Estimates, from a fitted model

compound | ML-estimated energy gap [eV]
HLiSe is 3.9
Sr3Er2(PS4)4 is 3.1
HgSe₂Sr (Pnma) is 1.6
Mo0.26Ru0.74S1.9Se0.1 is 1.1
As₀.₁₆P₀.₈₄ is 0.19
Eu₀.₀₃Lu₀.₉₇PO₄ is 8.6
Al₂Ca₂IN₃ is 3.8
Br₆CsDyRb₂ is 5.1
RuS1.88Se0.12 is 1.3
O₈Os₂TaY is 0.66
Mg₂Si₀.₅Ge₀.₅ (Fm3̄m) is 0.74
Fe0.0402Ir0.6298Se2 is 0.68
KCdSb is 0.33
NaInS1.6Se0.4 is 2.9
Ba₂Cl₂MgS₂ is 4.2
BiH₂KSe₃ is 1.8
CsAlSe2 is 3.7
Ag₂BeO₄Si is 3.1
CuSbPbS₁.₁Se₁.₉ is 1.0
La₂MgS₅Zn is 2.8
Sr0.97Gd0.03TiO3 is 3.2
Li₅GaS₀.₀₅Se₃.₉₅ is 3.1
Mn₀.₁₁TePb₀.₈₉ is 0.41
TlCr₅Se₇.₉₂S₀.₀₈ is 0.67
InYCuS3 is 1.9
Ca2ZnAs2 is 1.5
Yb0.15Tm0.85V2BiO8 is 2.7
F₂H₃O₂Rb₅ is 5.3
RbLuZnS3 is 3.3
CdS0.25Te0.75 is 1.5
Ba2FeIrO6 is 0.61
Y20Mo12Br4O63 is 3.0